Estimates for ideal, clean interfaces

ML-estimated r²SCAN+rVV10 gives NaCl(100) covered by CuAl(10-1) (remark: this method failed a lab check: work of separation) a work of separation of 0.48 J/m².

ML-estimated r²SCAN+rVV10 gives Pd(111)/FeB-type TiSi(210) (remark: this method has passed no lab check, and failed one on pairs that react) a work of separation of 4.13 J/m².